Estimates, from a fitted model

compound | ML-estimated workfunction [electron-volts]
SrCoO2 = 3.24
Y3AgSnSe7 (space group P63) = 4.79
AgSb(PSe3)2 (space group P-31c) = 5.24
Na0.02Cs0.98FeAs = 2.10
Ba2S = 2.33
Ta0.3Cr0.7Si2 = 4.61
La0.2Yb0.8B6 = 3.18
Sr3As2S8 = 4.72
SrMn6 = 3.11
PdEu = 2.90
Y4Ge2.92Ga0.08 = 3.43
GaSe3 = 5.17
I0.4Tl0.6 = 4.34
Co0.05C0.95 = 4.93
Ni3Te2Pb2 = 4.30
CsMn2As2 = 1.87
Rb3C60 = 3.81
Ba2Mg3Sb3S15 = 4.88
CsCrS3 = 3.79
Sn2Co12As7 = 4.57
NiCdH3Br = 4.71
PbSe2Sn = 4.64
CuNiSeF = 5.17
CaNi6 = 4.10